1. chromium aluminum carbide (0001) (P6_3/mmc) grown on zirconia (110) (Pca2_1): ML-r²SCAN+rVV10 closest atomic contact across the interface 1.95 angstrom
2. I41md NbP(001) on Ia-3 Ho2O3(100): ML-r²SCAN+rVV10 closest atomic contact across the interface 1.98 angstrom